Surrogate-model predictions for materials that may not exist (not calculations):

[ML-r2SCAN with HSE06 band edges] TaCaF7 in #11, interstitial Al, defect formation energy minimized over growth conditions (remark: further charges may be stable): formation energy ΔEf with the Fermi level at the center of the bandgap = -2.10 eV
[ML-r2SCAN+rVV10 with HSE06 band edges] P-6m2 NbN(10-10) on Pm-3m LaAlO3(100) (remark: this method failed a lab check): n-type Schottky barrier height = 1.69 eV